Q: What does ML-r2SCAN+rVV10 give for Cmcm NiB(010)/P2₁2₁2₁ KAs(001) (remark: this method failed a lab check)?
A: The work of separation W_sep is 0.76 J/m².

Task: estimate the ML-r2SCAN+rVV10 result for Fm3̄m KF(100)/I4̄2d CuInSe₂(110) (remark: this method failed a lab check).
Answer: work of separation W_sep 0.32 J/m²

Task: estimate the ML-r2SCAN+rVV10 result for P6̄2m TaN(101̄0)/R3̄m LiCoO₂(101̄4) (remark: this method failed a lab check).
Answer: work of separation W_sep 3.30 J/m²

Q: What does ML-r2SCAN+rVV10 give for I4₁/amd ScVO₄(101)/P6₃mc ZnO(112̄0) (remark: this method failed a lab check)?
A: The work of separation W_sep is 1.04 J/m².

Q: What does ML-r2SCAN+rVV10 give for Fm-3m Ni(110) on Fm-3m Au(111) (remark: this method failed a lab check)?
A: The work of separation W_sep is 3.18 J/m².

Q: What does ML-r2SCAN+rVV10 give for P63mc AlN(10-10) on I-42m Ag2BaGeS4(001) (remark: this method failed a lab check)?
A: The work of separation W_sep is 1.01 J/m².

Task: estimate the ML-r2SCAN+rVV10 result for R3̄ CrGeTe₃(0001)/I4/mmm Ba₄As₂O(001) (remark: this method failed a lab check).
Answer: work of separation W_sep 0.51 J/m²

Task: estimate the ML-r2SCAN+rVV10 result for I4̄3d Bi₄Ge₃O₁₂(110)/C2/c Nb₂O₅(111) (remark: this method failed a lab check).
Answer: work of separation W_sep 1.07 J/m²

Task: estimate the ML-r2SCAN+rVV10 result for C2/m NbTe₂(201̄)/Fd3̄m Si(100), coincidence cell 3 (remark: this method failed a lab check).
Answer: work of separation W_sep 0.93 J/m²

Q: What does ML-r2SCAN+rVV10 give for P2₁2₁2 Pd₇Se₄(110)/I4̄2d SiO₂(001) (remark: this method failed a lab check)?
A: The work of separation W_sep is 1.29 J/m².

Q: What does ML-r2SCAN+rVV10 give for C2/m Ni3Sn4(100) on P63/mmc PtSn(10-10) (remark: this method failed a lab check)?
A: The work of separation W_sep is 2.29 J/m².

Q: What does ML-r2SCAN+rVV10 give for Cmce LaOS(201) on I4mm Pb2ZrTiO6(110) [perovskite (100)] (remark: this method failed a lab check)?
A: The work of separation W_sep is 1.41 J/m².